MnNb4Te8Ir2Au2 (1 0 1) [P4/mmm, no. 123]
functional: ML-r2SCAN
adsorption energy of F by r2SCAN: -1.44 eV

Sr-Pd-Ga-Al compound SrPd2GaAl [P4/nmm, no. 129], (0 0 1) facet
functional: an ML model of the study of adsorption in HSE06 (starting from r²SCAN+rVV10's structures)
adsorption energy of O by HSE06: -1.26 eV

GeV4Se4S4 (1 1 0) [F-43m, no. 216]
functional: ML-r2SCAN
adsorption energy of C by r2SCAN: 3.55 eV

Cu2HgGaSe3S (1 3 0) [Cm, no. 8]
functional: ML-RPBE
adsorption energy of H by RPBE: -0.23 eV

Hf3WC4 (hafnium tungsten carbide) [Cm, no. 8], (1 1 -1) facet
functional: ML-BEEF-vdW, on RPBE's structures
adsorption energy of OH by BEEF-vdW: -1.20 eV

YPdSn [P-62m], (10-10) surface
functional: an ML model of the study of adsorption in HSE06 (starting from r²SCAN's structures)
adsorption energy of S by HSE06: -2.54 eV

Sr4MnZn3Fe4As8 (0 1 0) [Cm, no. 8]
functional: ML-RPBE
adsorption energy of OH by RPBE: -1.15 eV

N4Sn (3 1 0) [I4/m, no. 87]
functional: an ML model of the study of adsorption in HSE06 (starting from r²SCAN's structures)
adsorption energy of S by HSE06: 0.08 eV

Ta-Fe compound TaFe2 [P6/mmm, no. 191], (10-11) facet
functional: ML-r2SCAN
adsorption energy of OOH by r2SCAN: 1.82 eV

Sr-Sn compound SrSn4 [Pmma, no. 51], (0 0 1) facet
functional: ML-RPBE
adsorption energy of H by RPBE: 0.36 eV

BaSrSiPd (2-1-12) [P-31m, no. 162]
functional: ML-RPBE
adsorption energy of H by RPBE: -0.42 eV

HfPSe [P4/nmm], (001) surface
functional: ML-RPBE
adsorption energy of N by RPBE: 1.72 eV

Cu-Pt compound Cu3Pt2 [I4/mmm, no. 139], (1 0 5) facet
functional: ML-r2SCAN
adsorption energy of O by r2SCAN: 0.91 eV

Ba-Rh-In compound Ba3Rh4In2 [C2/m, no. 12], (1 0 0) facet
functional: ML-RPBE
adsorption energy of CH3 by RPBE: 0.63 eV

LiAgO (lithium silver oxide) [I4/mmm, no. 139], (1 1 0) facet
functional: ML-r2SCAN
adsorption energy of O by r2SCAN: 2.93 eV

CaHfPt2Sb2 (calcium hafnium platinum antimonide) [P63/mmc, no. 194], (0001) facet
functional: an ML model of the study of adsorption in HSE06+D4 (starting from r²SCAN's structures)
adsorption energy of S by HSE06+D4: -1.57 eV

SrLa4Te5 (strontium lanthanum telluride) [I4/mmm, no. 139], (1 0 3) facet
functional: an ML model of the study of adsorption in HSE06 (starting from r²SCAN's structures)
adsorption energy of H by HSE06: -0.09 eV

BaMn2Ge2 (barium manganese germanide) [I4/mmm, no. 139], (1 0 1) facet
functional: an ML model of the study of adsorption in HSE06 (starting from r²SCAN's structures)
adsorption energy of CO by HSE06: -0.99 eV

Dy3Pt4Ga4 [Immm], (111) surface
functional: ML-RPBE
adsorption energy of H by RPBE: -0.23 eV

Ni-Be compound NiBe2 [R3m, no. 160], (11-20) facet
functional: ML-RPBE
adsorption energy of O by RPBE: -1.65 eV

Sr2AuGe2 (strontium gold germanide) [C2/m, no. 12], (2 0 1) facet
functional: ML-RPBE
adsorption energy of H by RPBE: -0.15 eV

In-Sn compound InSn3 [P6/mmm, no. 191], (10-10) facet
functional: ML-RPBE
adsorption energy of O by RPBE: 0.70 eV

Hf-Nb-Ga compound HfNbGa2 [Amm2, no. 38], (0 1 0) facet
functional: an ML model of the study of adsorption in HSE06+D4 (starting from r²SCAN's structures)
adsorption energy of H by HSE06+D4: -0.88 eV

Ag4S3 (silver sulfide) [R-3m, no. 166], (01-12) facet
functional: ML-RPBE
adsorption energy of H by RPBE: -0.08 eV

CaGe (calcium germanide) [Cmcm, no. 63], (1 0 1) facet
functional: ML-RPBE
adsorption energy of Cl by RPBE: -1.99 eV

TbTiVN4 (terbium titanium vanadium nitride) [P4/nmm, no. 129], (0 0 1) facet
functional: ML-RPBE
adsorption energy of O by RPBE: 1.42 eV

Cr3Co4Ge [P4/mmm], (102) surface
functional: ML-r2SCAN
adsorption energy of H by r2SCAN: -0.91 eV

La-Mg-Al-Zn compound LaMgAl2Zn4 [Cm, no. 8], (1 0 1) facet
functional: ML-r2SCAN
adsorption energy of F by r2SCAN: -2.17 eV

BaCu2S3 (barium copper sulfide) [Immm, no. 71], (0 0 1) facet
functional: ML-RPBE
adsorption energy of C by RPBE: 4.07 eV

IrPt3Ge4 (iridium platinum germanide) [Pm, no. 6], (1 1 1) facet
functional: ML-RPBE
adsorption energy of C by RPBE: 3.06 eV

Pd3AgTe (palladium silver telluride) [C2/m, no. 12], (0 0 1) facet
functional: ML-r2SCAN
adsorption energy of H2O by r2SCAN: -0.27 eV

V5In2Mo4W2 [P63/mmc], (0001) surface
functional: ML-BEEF-vdW, on RPBE's structures
adsorption energy of O by BEEF-vdW: -1.90 eV